Approximate values from a learned model (not first-principles results):

Y6CuAl2 (P42/mnm) | ML-r²SCAN | estimated bandgap energy: 0.00 eV
monoclinic Sr4SnBr4 (C2/m) | ML-r2SCAN+rVV10 | estimated bandgap energy: 0.58 eV
orthorhombic K3BaSr2BiAs2 (Amm2) | ML-r2SCAN+rVV10 | estimated bandgap energy: 1.05 eV
trigonal RbZnUSe3 (P-3m1) | ML-r2SCAN+rVV10 | estimated bandgap energy: 0.08 eV
rhombohedral Sc4CoCu2Al (R-3m) | ML-r²SCAN | estimated bandgap energy: 0.00 eV
triclinic GeB4O7 (P-1) | ML-r²SCAN | estimated bandgap energy: 4.49 eV
trigonal RbK2GdV2O8 (P-3m1) | ML-r²SCAN | estimated bandgap energy: 3.76 eV
Si16OS31 (C2) | ML-r²SCAN | estimated bandgap energy: 3.08 eV